Crystal; Space group; Theory; Result
Rh8Ga2Al; C2/m; ML-r2SCAN; intraband plasma frequency 3.06 eV
ScNi2Al2; P21/m; ML-r2SCAN; intraband plasma frequency 3.91 eV
K4In2TiNiAs4; I222; ML-r2SCAN; predicted E_g 0.51 eV
Al4V2O11; R32; ML-r2SCAN; bulk modulus K 130 GPa